Surrogate-model predictions

P4/mcc NbTe4(110) on I4/mmm In(110) was studied in ML-predicted r²SCAN+rVV10, where its work of separation per unit area equals 0.69 J m-2.